A fitted model's guesses for known or invented materials

When Ag$_{2}$HfTiO$_{5}$ (space group Pnnm) is calculated with ML-DFT-r2SCAN, the estimated band gap is 1.99 eV.
We ran ML-r²SCAN+rVV10 on Sc$_{2}$AsTe (space group R$\bar{3}$m) and found that its estimated band gap is 0.00 eV.
When CaMg$_{3}$Te$_{4}$As$_{4}$ (space group Amm2) is calculated with ML-r²SCAN+rVV10, the estimated band gap is 0.19 eV.
We ran ML-DFT-r2SCAN on BaPdAl$_{2}$ (space group Cmcm) and found that its estimated band gap is 0.00 eV.
When K2HgMnCl6 (space group Fm-3m) is calculated with ML-r²SCAN+U+rVV10, the estimated band gap is 1.00 eV.
When Fe$_{12}$Bi$_{15}$Mo$_{12}$Ir$_{4}$Pt$_{5}$ (space group P4mm) is calculated with ML-DFT-r2SCAN, the estimated band gap is 0.00 eV.
When La$_{3}$Mn$_{3}$Cu$_{4}$Si$_{6}$Sn$_{8}$Rh$_{5}$ (space group I4mm) is calculated with ML-DFT-r2SCAN, the estimated band gap is 0.00 eV.
When Lu$_{3}$Ti$_{2}$BiO$_{10}$ (space group P4mm) is calculated with ML-r²SCAN+U, the estimated band gap is 2.38 eV.
We ran ML-r²SCAN+rVV10 on Ba$_{2}$MnHfSe$_{5}$ (space group Cmc2$_{1}$) and found that its estimated band gap is 0.93 eV.
We ran ML-DFT-r2SCAN on SrMg$_{2}$Ga$_{6}$ (space group Immm) and found that its estimated band gap is 0.00 eV.
When Sb2CaAlO6 (space group P21/c) is calculated with ML-DFT-r2SCAN, the estimated band gap is 0.00 eV.
We ran ML-DFT-r2SCAN on LaCrCu$_{2}$Pt$_{2}$Se$_{2}$O$_{15}$ (space group Cmcm) and found that its estimated band gap is 0.60 eV.